Ca$_{2}$NSrZn (P4/mmm) was studied in ML-DFT-r2SCAN, where its visible light transmittance of a 10 nm film equals 57.0 %. Within ML-DFT-r2SCAN, Al$_{6}$Fe$_{6}$Ho (Immm) is found to have a visible light transmittance of a 10 nm film of 25.1 %. Within ML-DFT-r2SCAN, AsLi$_{2}$Pd$_{4}$ (P4/mmm) is found to have a minimum principal-axis bare plasma energy ħω_p,min of 4.39 eV. Within ML-DFT-r2SCAN, IrS$_{3}$ (Pnna) is found to have a saturation magnetic polarisation J$_{s}$ of 0.009 T. Mg$_{2}$Mn$_{3}$O$_{8}$ (C2/m) was studied in ML-DFT-r2SCAN, where its estimated smallest same-k valence-to-conduction gap with SOC equals 2.37 eV. Within ML-r2SCAN with HSE06 band edges, a magnesium dopant on a thallium site in O$_{7}$Ti$_{2}$Tl$_{2}$ (C2/m) (optimal growth conditions for forming the defect) (remark: further charges may be stable) is found to have a ΔE$_{f}$(q = +2) with the Fermi energy at the VBM of 0.36 eV. Er$_{2}$InIr$_{2}$ (Immm) was studied in ML-DFT-r2SCAN, where its mass density equals 13.2 g/cm^3. C$_{12}$H$_{14}$NaN$_{7}$O$_{3}$ (C2/c) was studied in ML-r2SCAN+rVV10, where its n-type DOS effective mass equals 8.3 mₑ. RhS$_{4}$Sb (C2/m) was studied in ML-r2SCAN+rVV10 and r2SCAN, where its electron polaron effective mass equals 0.80 mₑ. Within ML-DFT-HSE06, Br$_{3}$I$_{3}$Zr$_{2}$ (Pccn) is found to have an estimated band-gap energy (incl. SOC) of 0.77 eV. Fe$_{7}$I$_{6}$Na$_{2}$Sb$_{8}$ (C2/m) was studied in ML-r2SCAN+rVV10, where its E$_{coh}$ equals 3.19 eV/atom. Within ML-r2SCAN+rVV10, BiIr2Se7 (P2_1/c) is found to have a total magnetic moment per atom of 0.000 μB/atom. Within ML-DFT-r2SCAN, B$_{4}$Ir$_{4}$La$_{2}$Rh (Fmmm) is found to have an imaginary part of the interband dielectric function at 2 eV of 21.1. Ca$_{3}$Ni (Cmmm) was studied in ML-r2SCAN+rVV10, where its reflectance (λ = 550 nm) equals 61.2 %. Within ML-DFT-r2SCAN, Au$_{2}$In$_{4}$Sc$_{3}$ (C2/m) is found to have a fraction of incident sunlight absorbed by an opaque specimen of 43.8 %. Within ML-DFT-r2SCAN, Sr6LaY4GaN10 (Pnma) is found to have an estimated E$_{g}$ (direct) of 1.13 eV.